These calculated values have been blurred a little, so none is exact

Calculations on tin replacing a hafnium atom paired with an oxygen interstitial in monoclinic HfO2 in P21/c with approximate HSE06 yield a 0/-2 charge-state transition energy above the VBM of 2.97 eV.
Calculations on a complex of the V_Si defect and the Si vacancy at nearest-neighbour separation in 4H-SiC with approximate HSE06 (remark: v_Si–v_Si(0) can rearrange into a lower defect; v_Si–v_Si(-1) can rearrange into a lower defect; the host may rearrange around v_Si–v_Si(-1)) yield a 0/-1 level relative to the VBM of 1.82 eV.